## NbCs<sub>2</sub>Te<sub>3</sub>O<sub>12</sub> (R-3m, #166)
ML-HSE06 results
predicted band gap: 0.0 eV

## Ga<sub>3</sub>NdCaOS<sub>6</sub> (P2<sub>1</sub>, #4)
ML-HSE06 results
remark: 4f levels left out
predicted band gap: 3.7 eV